Learned estimates of DFT results for known or invented materials (not calculations).

According to ML-r2SCAN+rVV10, SnPt3Cs2Te6 (R-3m) (temperature: 300) has an isotope-pure κ_ph at T = 300 K, averaged over directions (BTE, r2SCAN) of 0.96 W/mK.

According to ML-r2SCAN+rVV10, a-Si0.56Hf0.44O2 (remark: a learned potential made the glass) has an elastic modulus (E) of 84 GPa.

At the ML model of a dielectric-dependent hybrid + spin-orbit coupling level, the interface of β-Al1.5In0.5O3 with β-Al0.5In0.25Ga1.25O3, pseudomorphic on β-Ga2O3(001) (remark: this method failed a lab check) shows a valence band offset ΔE_v (positive if lower in the second layer) of -0.34 eV.

At the ML model of a dielectric-dependent hybrid + spin-orbit coupling level, AgNbO3/Sr0.5Pb0.5HfO3 on AgNbO3(001) (remark: this method failed a lab check) shows a valence band offset ΔE_v (positive if lower in the second layer) of -0.16 eV.